MnCo2F6 (R3, rhombohedral) was studied in ML-r2SCAN+U shifted to the HSE06 gap, where its n∞ equals 1.522.
Within ML-r2SCAN shifted to the HSE06 gap, V3CsSbAsO13 (P-3, trigonal) is found to have a n∞ of 1.88.
Within ML-r2SCAN+rVV10 shifted to the HSE06 gap, C12H12Br2N8 (C2/c, monoclinic) is found to have a n∞ of 1.81.
Within ML-r2SCAN shifted to the HSE06 gap, CaHg2O3 (P63/mcm) is found to have a n∞ of 2.11.
InNdSr2O4 (P2/m, monoclinic) was studied in ML-r2SCAN+rVV10 shifted to the HSE06 gap, where its n∞ equals 2.24.
Within ML-r2SCAN shifted to the HSE06 gap, Cr3LiSiGe2Se9 (P-1, triclinic) is found to have a n∞ of 3.07.
Within ML-r2SCAN+rVV10 shifted to the HSE06 gap, C20H22AlY4O8 (P-1, triclinic) is found to have a n∞ of 1.79.
MgSe (P6_3/mmc, hexagonal) was studied in ML-r2SCAN shifted to the HSE06 gap, where its n∞ equals 2.40.
Within ML-r2SCAN shifted to the HSE06 gap, Rb3GeCd2F9 (P-3m1, trigonal) is found to have a n∞ of 1.60.
Ge3Te8Pb (P2_1/c, monoclinic) was studied in ML-r2SCAN+rVV10 shifted to the HSE06 gap, where its n∞ equals 3.77.
Within ML-r2SCAN+rVV10 shifted to the HSE06 gap, C6H14F4N2O2Zr (P-1, triclinic) is found to have a n∞ of 1.588.
W3Mg5Sr10S2O30 (I4/m, tetragonal) was studied in ML-r2SCAN shifted to the HSE06 gap, where its n∞ equals 1.97.
Within ML-r2SCAN shifted to the HSE06 gap, AlGa7Ca4O16 (Pmn2_1, orthorhombic) is found to have a n∞ of 1.76.
Ac4K4Te7Se (P-1, triclinic) was studied in ML-r2SCAN+rVV10 shifted to the HSE06 gap, where its n∞ equals 2.32.
Within ML-r2SCAN shifted to the HSE06 gap + spin-orbit coupling, C2S2Cl4 (P2_1/c, monoclinic) is found to have a n∞ of 1.90.
Within ML-r2SCAN+U shifted to the HSE06 gap, CoNaF4 (P-1, triclinic) is found to have a n∞ of 1.524.
HfMoO4 (C2/m) was studied in ML-r2SCAN+rVV10 shifted to the HSE06 gap, where its n∞ equals 2.37.
CuNiRa3Si6O17 (P2_1/m, monoclinic) was studied in ML-r2SCAN shifted to the HSE06 gap, where its n∞ equals 1.63.
Within ML-r2SCAN+rVV10 shifted to the HSE06 gap, NbCs2AtBr5 (Fmm2, orthorhombic) is found to have a n∞ of 2.06.
MgMn3S4 (P-4m2) was studied in ML-r2SCAN+rVV10 shifted to the HSE06 gap, where its n∞ equals 2.17.
TlEuN3O6 (R3, rhombohedral) was studied in ML-r2SCAN shifted to the HSE06 gap, where its n∞ equals 1.95.
Within ML-r2SCAN+rVV10 shifted to the HSE06 gap, Mg2MnSiSe5 (Cmc21) is found to have a n∞ of 2.47.
Within ML-r2SCAN shifted to the HSE06 gap, CuAgF6 (R-3, rhombohedral) is found to have a n∞ of 2.38.
Within ML-r2SCAN+rVV10 shifted to the HSE06 gap, C6H10I2Cl2CuN8 (P2_1/c, monoclinic) is found to have a n∞ of 1.84.